Machine-learning estimates, not calculations

With estimated r2SCAN+rVV10, we obtain for TiAl3-type NbGa3 (101)/cubic PtSn2 (111) an interfacial work of separation of 1.89 J/m².
Calculations on cubic Ni3Ge (110)/trigonal CaI2 (0001) with estimated r2SCAN+rVV10 (remark: this method failed a lab check: work of separation) yield an interfacial work of separation of 0.6 J/m².
Calculations on B2 TmTl (110)/monoclinic ScNbO4 (010) with estimated r2SCAN+rVV10 (remark: this method failed a lab check: work of separation) yield an interfacial work of separation of 1.64 J/m².
With estimated r2SCAN+rVV10, we obtain for orthorhombic CoB (110)/trigonal Ti2O (10-10) an interfacial work of separation of 5.49 J/m².
With estimated r2SCAN+rVV10, we obtain for tetragonal CoSn2 (110)/tetragonal TaRu (101) an interfacial work of separation of 3.19 J/m².
Calculations on cubic LiI (110)/monoclinic ScTaO4 (110) with estimated r2SCAN+rVV10 yield an interfacial work of separation of 0.48 J/m².
With estimated r2SCAN+rVV10, we obtain for tetragonal TiAlN2 (110) [rock salt (100)]/cubic ScAl3 (111) an interfacial work of separation of 1.55 J/m².
With estimated r2SCAN+rVV10, we obtain for Fd-3m YNi2(111) on R-3m Y2C(0001) an interfacial work of separation of 2.27 J/m².
With estimated r2SCAN+rVV10, we obtain for hexagonal ScB2 (10-11)/cubic GaP (110) (remark: this method failed a lab check: work of separation) an interfacial work of separation of 1.76 J/m².
With estimated r2SCAN+rVV10, we obtain for cubic BaMoO3 (100)/orthorhombic perovskite YScO3 (110) (remark: this method failed a lab check: work of separation) an interfacial work of separation of 1.39 J/m².
Calculations on Pt(001) on CoSi(110) (FeSi structure) with estimated r2SCAN+rVV10 (remark: this method has passed no lab check, and failed one on pairs that react) yield an interfacial work of separation of 4.2 J/m².
Calculations on cubic TiIr3 (111)/cubic CdTe (111)B with estimated r2SCAN+rVV10 (remark: this method failed a lab check: work of separation) yield an interfacial work of separation of 2 J/m².
With estimated r2SCAN+rVV10, we obtain for monoclinic CaTiSiO5 (100)/hexagonal CaAgP (10-10) an interfacial work of separation of 1.06 J/m².
Calculations on P213 RuSi(110) on Fm-3m K2Te(110) with estimated r2SCAN+rVV10 yield an interfacial work of separation of 0.86 J/m².
With estimated r2SCAN+rVV10, we obtain for hexagonal NbB2 (0001)/tetragonal MnIr (112) an interfacial work of separation of 4.77 J/m².
With estimated r2SCAN+rVV10, we obtain for hexagonal YCuO2 (10-10)/t-ZrO2 (001) an interfacial work of separation of 1.83 J/m².
With estimated r2SCAN+rVV10, we obtain for cubic LaSn3 (110)/cubic Mg2Sn (110) (remark: this method failed a lab check: work of separation) an interfacial work of separation of 1.3 J/m².
Calculations on orthorhombic HfSi (210)/trirutile MgSb2O6 (001) with estimated r2SCAN+rVV10 (remark: this method failed a lab check: work of separation) yield an interfacial work of separation of 3.43 J/m².
With estimated r2SCAN+rVV10, we obtain for cubic Bi4Si3O12 (110)/tetragonal AgTaF6 (001) an interfacial work of separation of 0.62 J/m².
With estimated r2SCAN+rVV10, we obtain for tetragonal Pd4Se (001)/orthorhombic LaRh (010) an interfacial work of separation of 3.11 J/m².
Calculations on P63mc Ru7B3(0001) on R-3m Bi2Te2Se(0001) with estimated r2SCAN+rVV10 (remark: this method failed a lab check: work of separation) yield an interfacial work of separation of 2.37 J/m².
With estimated r2SCAN+rVV10, we obtain for cubic SrTiO3 (100)/cubic Rb2S (110) an interfacial work of separation of 0.92 J/m².
With estimated r2SCAN+rVV10, we obtain for perovskite Ti3AlN (110)/monoclinic Bi2In4S9 (001) (remark: this method failed a lab check: work of separation) an interfacial work of separation of 3.39 J/m².
Calculations on monoclinic TiO (20-1)/hexagonal InGaO3 (10-10) with estimated r2SCAN+rVV10 (remark: this method failed a lab check: work of separation) yield an interfacial work of separation of 2.12 J/m².